# Learned estimates of DFT results for possibly hypothetical materials (not calculations)

[ML-r²SCAN] Ca5In2Si2 [Cmce], Si and Ca on each other's sites, charge: 0: formation energy of a close antisite pair = 2.65 eV
[ML-r²SCAN] Hf2Ni12P7 [P-6], Hf and Ni on each other's sites, charge: 0: formation energy of a close antisite pair = 1.84 eV